Formula; Space group; System; Theory; Remark; Result
GeO₂ (germanium oxide); I4; interstitial H, defect formation energy minimized over growth conditions; ML-r²SCAN+rVV10 with HSE06 band edges; further charges may be stable; formation energy with Fermi level in mid gap 0.01 eV
melt-quenched amorphous 85HfO₂–15SrO (mol%); -; -; ML-r2SCAN meta-GGA; a learned potential made the glass; static dielectric constant 17.7
LiZr₃O₈; P2₁/c; -; ML-r2SCAN meta-GGA; -; mean electron effective mass 8.7 electron masses
(21̄1̄6)-oriented La₂PoNiO₆ surface; R3̄; -; ML-r²SCAN+U; -; surface energy 0.91 J/m²
a-Co₄₈B₂₈Hf₂₄; -; -; ML-r2SCAN meta-GGA; a learned potential made the glass; density 10.68 g/cm³
TiFePtAl; F4̄3m; -; ML-r²SCAN, quasi-harmonic to first order; -; mean linear thermal expansion at 300 K by r2SCAN 8.9 10⁻⁶/K
Mo₃Si deposited on GaN (0001̄); -; -; ML-r²SCAN with HSE06 band edges; this method failed a lab check; electron barrier 0.58 eV
(001)-oriented RuAgZn surface; P4/nmm; -; ML-GGA-PBEsol; -; surface energy 0.96 J/m²
YSb₅O₁₂; R3̄m; -; ML-r2SCAN meta-GGA; without LO-TO splitting; highest zone-center phonon frequency 818 cm⁻¹
tetragonal neodymium orthovanadate; -; -; ML-r2SCAN meta-GGA; -; electronic permittivity 3.88
bilayer AgBiP2S6; -; -; ML-r²SCAN+rVV10; this method failed a lab check; work of separation 0.267 J/m²
BaPdSn; Pnma; -; ML-GGA-PBEsol; -; bulk modulus 56 GPa